Estimated by a model fitted to DFT

ML-r2SCAN+rVV10 gives PtCoO₂(11-20) deposited on K₂Te(110) (remark: this method failed a lab check: work of separation) a work of separation per unit area of 0.92 J m⁻².